Estimates, from a fitted model

For each compound: ML-estimated band-gap energy [eV]; ML-estimated static dielectric constant; ML-estimated bulk modulus [GPa]
Tl0.04Cs0.96PrS2, 3.35, 12.4, 41.1
Sm3Al0.95In0.05CoS7, 1.56, 15.4, 67
Sb$_{0.96}$As$_{0.04}$SOs (P2$_1$/c, No. 14), 1.02, 23.4, 147
Zr$_{0.76}$Ti$_{0.24}$S$_3$, 1.60, 11.4, 45.2
La3TaO7, 4.29, 27.3, 124
In$_{0.06}$Ga$_{0.94}$As$_{0.1}$P$_{0.9}$, 2.16, 11.5, 83
KLi$_2$BiSe$_3$, 1.41, 18.2, 21.6
TlSb(SO$_4$)$_2$, 4.47, 16.7, 23.1
Na$_3$Dy$_{0.25}$Tl$_{0.75}$Cl$_6$, 3.34, 7.0, 18.9
Mn$_4$Bi$_2$Br$_3$ (Pa$\bar{3}$, No. 205), 1.63, 14.5, 27.7
Zn(BiO$_2$)$_2$ (Fd$\bar{3}$m, No. 227), 2.50, 25.0, 65
W$_{0.85}$Ge$_{0.15}$S$_2$, 1.76, 11.3, 59
SiO$_{1.2}$S$_{0.8}$ (C2/c, No. 15), 5.67, 4.86, 27.7
KFeI$_3$, 2.49, 7.7, 15.0
Rb$_2$HfNiO$_4$, 3.07, 9.8, 63
TlHo$_{0.98}$Bi$_{0.02}$Te$_2$, 0.95, 22.8, 33.0
Na$_2$Tl$_2$B$_{10}$Se$_{17}$, 2.28, 9.6, 22.4
Ag1.25Al0.9Se1.75, 2.15, 8.9, 53
LiNi$_{0.8}$Mg$_{0.2}$PO$_4$ (Pnma, No. 62), 4.94, 7.3, 99
K$_2$Au(BrO$_3$)$_5$, 2.93, 7.1, 19.7
K$_3$Nb$_2$PSe$_{11}$, 1.58, 11.0, 18.5
LiLuS2, 3.70, 14.1, 54
Tl2SeS3, 1.69, 23.6, 22.1
Mn0.5Zn0.5SiN2 (Pna21), 3.73, 10.3, 195